Properties predicted by machine learning for possibly hypothetical materials (not calculations).

When Ba2SbTeO6 (Fm-3m) is calculated with ML-DFT (r2SCAN), the bulk modulus B is 132 GPa.
When beta2-UNa2F6 is calculated with ML-hybrid DFT (HSE06), the estimated band gap E_g is 3.60 eV.
When a (10-11)-oriented surface of CoYO2 (R-3m) is calculated with ML-DFT (r2SCAN), the surface formation energy is 1.06 J m-2.
We ran ML-DFT (r2SCAN) on Sr3CoAl3 (C2/m) and found that its ΔE_f is -0.13 eV/atom.
We ran ML-r2SCAN+rVV10 with HSE06 band edges on Se vacancy in Hg4SeS3 (P3121) (in the growth that favours it most) (remark: further charges may be stable) and found that its formation energy for E_F in the middle of the band gap is 0.81 eV.
We ran ML-DFT (r2SCAN) on Zr2ThN4 (Pnma) and found that its bulk modulus B is 200 GPa.
We ran ML-DFT (r2SCAN) on Ag2Pd4Ca (I4/mmm) and found that its plasma frequency ω_p is 4.20 eV.
When Rb2NaO4N (Pmm2) is calculated with ML-DFT (r2SCAN), the ΔE_f is -1.13 eV/atom.
When the (051) surface of Sr3V2As2Cl2 (Pnnm) is calculated with ML-r2SCAN+rVV10, the surface formation energy is 0.70 J m-2.
When a (112)-oriented surface of Ti2HfSb (P42/mmc) is calculated with ML-RPBE, the CO adsorption energy using the revised PBE functional of Hammer, Hansen and Nørskov is -2.82 eV.
When the a-Si0.6Ca0.4O1.6–AlGaAs2 interface is calculated with ML-r2SCAN with hybrid band edges (remark: a learned potential made the glass; this method failed a lab check), the electron tunneling barrier is 2.07 eV.
We ran ML-DFT (r2SCAN) on TiAl/Si (100) and found that its areal energy density of the interface is 0.36 J m-2.
We ran an ML model of a learned potential on glassy silicon titanium aluminum oxide (Ti/(Si+Ti+Al) = 0.29, Al/(Si+Ti+Al) = 0.16) and found that its ρ is 2.62 g/cm^3.
When a (101)-oriented surface of CaOHBr (Pnma) (from the bulk band edges) is calculated with ML-hybrid DFT (HSE06), the VBM depth below vacuum is 7.64 eV.
We ran ML-r2SCAN+rVV10 on Ti3RhTe5 (P63mc) and found that its estimated band gap E_g is 0.00 eV.
We ran ML-r2SCAN+rVV10 on CaCoSb2Te9Pb4 (P63/mmc) and found that its ΔE_f is -0.40 eV/atom.